# A fitted model's guesses

At the ML-r2SCAN meta-GGA level, Cu3 Ge3 La3 N16 Ti6 (space group I-4m2, No. 119) shows a hole effective mass of 1.9 m₀. At the ML-r2SCAN+rVV10 level, HfGaOx glass (Hf:Ga = 77:23) (remark: a learned potential made the glass) shows an E-modulus of 143 GPa. At the ML-r2SCAN meta-GGA level, Be1 Se3 Sn1 (space group C2221, No. 20) (temperature: 300) shows a κL (avg., isotopically pure, 300 K, r2SCAN-BTE) of 4 W/(m K). At the ML-HSE06 hybrid DFT level, Ni3 O8 Ta1 Zn2 (space group C2/m, No. 12) shows a formation energy of -1.7 eV atom⁻¹. According to ML-r2SCAN+rVV10, Al2 Mn1 Se3 Te1 (space group Pmmn, No. 59) (remark: without LO-TO splitting) has a highest optical phonon frequency at Γ of 426 cm⁻¹. According to ML-HSE06 hybrid DFT, F6 N1 Na3 O3 Si1 (space group C2/c, No. 15) has an optical permittivity ε_opt of 1.9. According to ML-r2SCAN meta-GGA, the (103) surface of Ag1 Cu2 K3 S1 Te2 (space group P2/m, No. 10) has an ionization potential of 3.7 eV. At the ML-r2SCAN+rVV10 level, a neutral Se monovacancy in Na3 Sb1 Se3 (space group P213, No. 198) (selenium chemical potential at its upper limit) shows a formation enthalpy of 2.3 eV. At the ML-r2SCAN meta-GGA level, Sr5Zn4In (space group P4/mmm) shows a shear elastic modulus of 19 GPa. According to ML-r2SCAN+rVV10, without spin-orbit coupling, over all directions, La4 O12 Re1 Ti2 (space group R-3, No. 148) has a me* of 4 m₀. At the ML-HSE06 hybrid DFT level, Ca2 O6 Sn1 Zr1 (space group R3, No. 146) shows an estimated band gap of 5.7 eV. At the ML-r2SCAN with HSE06's shift level, Ge–Te–Se–S glass (24 at.% Ge, 42 at.% Te, 13 at.% Se and 21 at.% S) (remark: a learned potential made the glass; this method failed a lab check) shows an estimated optical gap E_opt from Tauc extrapolation of 0.9 eV. At the ML-r2SCAN+rVV10 with HSE06 band edges level, P63/mmc MoTe2(0001) on C2/m ZnV2O6(10-1), fit 2 shows a valence band lineup (film measured from the substrate) of 2.9 eV. According to ML-r2SCAN+rVV10, As1 In1 S3 (space group C2/m, No. 12) has an estimated band gap of 0.9 eV. At the ML-r2SCAN meta-GGA level, Ca2B2O5 (space group P1) shows a me* of 0.6 m₀. At the ML-r2SCAN meta-GGA level, Mg3InN3 (space group Ima2) shows a static εr of 14. According to ML-r2SCAN meta-GGA, Ni2ZnSn2 (space group P-3m1) has an estimated band gap of 0.0 eV. According to ML-r2SCAN meta-GGA, a neutral P monovacancy in Au5 P1 Sn1 (space group P4/mmm, No. 123) (phosphorus chemical potential at its upper limit) has a formation enthalpy of 0.1 eV. According to ML-DD-r2SCANH with spin-orbit coupling, N8 Si5 Sr2 (space group Pmn21, No. 31) has an estimated band gap of 5.3 eV. At the ML-r2SCAN+rVV10 with HSE06 band edges level, Fm-3m LaBi(100) on F-43m ScNiSb(110) (remark: this method failed a lab check) shows an electron barrier height of 0.3 eV. According to ML-r2SCAN meta-GGA, the (110) surface of Au2 Cu1 In1 (space group P4/mmm, No. 123) has a work function Φ of 4.6 eV. At the ML-HSE06 hybrid DFT level, In1 Ir1 Pd1 Zr1 (space group F-43m, No. 216) shows an estimated band gap of 0.0 eV. According to ML-r2SCAN meta-GGA, Ge6 Ni4 Rh8 Sb2 Si3 Te1 (space group P-6m2, No. 187) has a formation energy of -0.5 eV atom⁻¹. At the ML-RPBE level, the (021) surface of Ba1 Cu2 O4 (space group Cmmm, No. 65) shows a ΔE_CO* (RPBE) of -0.3 eV.